Estimated by a model fitted to DFT

magnesium oxide, (Co_i–Al_Mg) defect complex
functional: ML-estimated HSE
pairing energy for Al_Mg[+] + Co_i[+] ⇌ (Al_Mg-Co_i)[2+] (energy cost of separating the pair): -0.26 eV

aluminum nitride, (Ni_i–Si_Al) defect complex
functional: surrogate HSE
pairing energy for Si_Al[+] + Ni_i[2+] ⇌ (Si_Al-Ni_i)[3+] (energy cost of separating the pair): -1.37 eV

monoclinic ZrO2 (space group P21/c), Sb on Zr's site next to interstitial K
functional: ML-predicted HSE
pairing energy for Fermi energy at mid-gap (energy cost of separating the pair): 0.01 eV

beta-silicon nitride (space group P63/m), (Mn_Si–Be_Si) defect complex
functional: surrogate HSE
pairing energy for neutral pair from neutral constituents (energy cost of separating the pair): 1.66 eV

silicon, (Co_i–Au_Si) defect complex
functional: estimated HSE
pairing energy for Au_Si[0] + Co_i[+] ⇌ (Au_Si-Co_i)[+] (energy cost of separating the pair): 0.65 eV

ordered Hf0.5Zr0.5O2 (space group Pc), (Mn_i–Mg_Zr) defect complex, modeled as an ordered alloy
functional: ML-estimated HSE
pairing energy for Mg_Zr[2-] + Mn_i[+] ⇌ (Mg_Zr-Mn_i)[-] (energy cost of separating the pair): 0.97 eV

zinc oxide, (Zr_Zn–Al_Zn) defect complex
functional: estimated HSE
pairing energy for Al_Zn[+] + Zr_Zn[2+] ⇌ (Al_Zn-Zr_Zn)[3+] (energy cost of separating the pair): -0.87 eV

4H-silicon carbide (space group P63mc), pair made of vanadium incorporated on the silicon sublattice and vanadium incorporated on the carbon sublattice
functional: ML-predicted HSE
pairing energy for vanadium_C[+] + vanadium_Si[+] ⇌ (vanadium_C-vanadium_Si)[2+] (energy cost of separating the pair): 0.66 eV

ceria (CeO2), (Ga_Ce–Cl_O) defect complex
functional: ML-estimated HSE
pairing energy for Cl_O[+] + Ga_Ce[3-] ⇌ (Cl_O-Ga_Ce)[2-] (energy cost of separating the pair): 1.43 eV

θ-alumina (space group C2/m), (H_i–W_Al) defect complex
functional: estimated HSE
pairing energy for W_Al[0] + H_i[-] ⇌ (W_Al-H_i)[-] (energy cost of separating the pair): 0.77 eV

wurtzite GaN (space group P63mc), Se on N's site next to interstitial F
functional: ML-predicted HSE
pairing energy for Se_N[+] + F_i[+] ⇌ (Se_N-F_i)[2+] (energy cost of separating the pair): -0.33 eV

monoclinic HfO2 (space group P21/c), vacancy of O next to interstitial Li
functional: estimated HSE
pairing energy for Fermi energy at the conduction band edge (energy cost of separating the pair): 1.19 eV

beta-gallium oxide, (Na_Ga–Be_Ga) defect complex
functional: surrogate HSE
pairing energy for Be_Ga[0] + Na_Ga[-] ⇌ (Be_Ga-Na_Ga)[-] (energy cost of separating the pair): 1.04 eV

h-BN (space group P63/mmc), interstitial F next to interstitial Mn
functional: estimated HSE
pairing energy for Fermi energy at the valence band edge (energy cost of separating the pair): 0.51 eV

2H-tungsten diselenide (space group P63/mmc), (O_i–H_i) defect complex
functional: ML-predicted HSE
pairing energy for H_i[+] + O_i[2-] ⇌ (H_i-O_i)[-] (energy cost of separating the pair): 1.41 eV

zircon (ZrSiO4), (V_Si–Ga_Zr) defect complex
functional: estimated HSE
pairing energy for Ga_Zr[-] + V_Si[4-] ⇌ (Ga_Zr-V_Si)[5-] (energy cost of separating the pair): -0.97 eV